rhombohedral SrTl2Te2 (R-3m, #166), Zn(i) by an ML model of the study of a defect (r²SCAN, against HSE06's band edges) (remark: further charges may be stable) → defect formation energy at mid-gap under the most favorable growth conditions 1.98 eV
CdTe (P6422), Sb on Te's site, in the growth that favours it most by ML-r²SCAN+rVV10 with HSE06 band edges (remark: further charges may be stable) → formation energy with the Fermi level at midgap 0.66 eV
monoclinic SmMn2Cu2S3 (C2, #5), v(Mn), growth conditions most conducive to defect formation by ML-r²SCAN with HSE06 band edges (remark: further charges may be stable) → formation energy with the Fermi level at midgap 0.25 eV
monoclinic AcBO3 (P2_1/m, #11), v(O) by an ML model of the study of a defect (r²SCAN, against HSE06's band edges) (remark: further charges may be stable) → defect formation energy at mid-gap under the most favorable growth conditions 0.80 eV
orthorhombic ScSbS3 (Pnma, #62), P(S), growth conditions most conducive to defect formation by ML-r²SCAN+rVV10 with HSE06 band edges (remark: further charges may be stable) → formation energy with the Fermi level at midgap 1.15 eV
orthorhombic TiCe6Si2S14 (Pnnm, #58), S(i), growth conditions most conducive to defect formation by ML-r²SCAN with HSE06 band edges (remark: further charges may be stable) → formation energy with the Fermi level at midgap 1.41 eV
Gd3SiON3H2 (Cmc21), F on O's site, in the growth that favours it most by ML-r²SCAN with HSE06 band edges (remark: further charges may be stable) → formation energy with the Fermi level at midgap -0.27 eV
Ba2InTaO6 (Fm-3m), Ta vacancy, in the growth that favours it most by ML-r²SCAN with HSE06 band edges (remark: further charges may be stable) → formation energy with the Fermi level at midgap 2.87 eV
orthorhombic HfEr2S5 (Pnma, #62), Ta(Hf), growth conditions most conducive to defect formation by ML-r²SCAN with HSE06 band edges (remark: further charges may be stable) → formation energy with the Fermi level at midgap 0.28 eV
Ag2BeSnSe4 (I-42m), O on Se's site, in the growth that favours it most by ML-r²SCAN+rVV10 with HSE06 band edges (remark: further charges may be stable) → formation energy with the Fermi level at midgap 2.32 eV
triclinic Rb2BiCl5O20 (P-1, #2), S(Cl), growth conditions most conducive to defect formation by ML-r²SCAN with HSE06 band edges (remark: further charges may be stable) → formation energy with the Fermi level at midgap 0.38 eV
tetragonal Be2GeSiAs4 (I-4, #82), v(As), growth conditions most conducive to defect formation by ML-r²SCAN+rVV10 with HSE06 band edges (remark: further charges may be stable) → formation energy with the Fermi level at midgap 2.63 eV
tetragonal In4Zn2Na4Se5S5 (I-4, #82), O(S) by an ML model of the study of a defect (r²SCAN, against HSE06's band edges) (remark: further charges may be stable) → defect formation energy at mid-gap under the most favorable growth conditions 0.85 eV
rhombohedral AlZnPSe (R3m, #160), Si(P) by an ML model of the study of a defect (r²SCAN, against HSE06's band edges, with one trapped carrier's self-interaction removed) (remark: further charges may be stable) → defect formation energy at mid-gap under the most favorable growth conditions 1.04 eV
Ge3N4 (P31c), Te on N's site by an ML model of the study of a defect (r²SCAN, against HSE06's band edges) (remark: further charges may be stable) → defect formation energy at mid-gap under the most favorable growth conditions 3.41 eV
rhombohedral indium(II) sulfide (R3m, #160), Ir(i), growth conditions most conducive to defect formation by ML-r²SCAN+rVV10 with HSE06 band edges (remark: further charges may be stable) → formation energy with the Fermi level at midgap 2.98 eV
orthorhombic Pb4AuK3 (Pmmn, #59), Mg(Pb), growth conditions most conducive to defect formation by ML-r²SCAN with HSE06 band edges (remark: further charges may be stable) → formation energy with the Fermi level at midgap 0.74 eV
monoclinic Hf2CaO5 (C2/m, #12), La(Ca), growth conditions most conducive to defect formation by ML-r²SCAN with HSE06 band edges (remark: further charges may be stable) → formation energy with the Fermi level at midgap -1.65 eV
tetragonal Ca2Si7O16 (P-4b2, #117), Ca(i) by an ML model of the study of a defect (r²SCAN, against HSE06's band edges, with one trapped carrier's self-interaction removed) (remark: further charges may be stable) → defect formation energy at mid-gap under the most favorable growth conditions -0.43 eV
monoclinic tetrafluorobenzoquinone (P2_1/c, #14), P(C) by an ML model of the study of a defect (r²SCAN+rVV10, against HSE06's band edges) (remark: further charges may be stable) → defect formation energy at mid-gap under the most favorable growth conditions 2.99 eV
tetragonal CdBaGe2As4 (I-4, #82), v(Cd), growth conditions most conducive to defect formation by ML-r²SCAN+rVV10 with HSE06 band edges (remark: further charges may be stable) → formation energy with the Fermi level at midgap 0.70 eV
double perovskite PtMgLa2O6, H(i), growth conditions most conducive to defect formation by ML-r²SCAN with HSE06 band edges (remark: further charges may be stable) → formation energy with the Fermi level at midgap 1.71 eV
WTe9O30 (R-3), Pm on Te's site by an ML model of the study of a defect (r²SCAN, against HSE06's band edges) (remark: further charges may be stable) → defect formation energy at mid-gap under the most favorable growth conditions 5.38 eV
Ti2Ni2GaSb (I-42d), interstitial Pd, in the growth that favours it most by ML-r²SCAN with HSE06 band edges (remark: further charges may be stable) → formation energy with the Fermi level at midgap 2.41 eV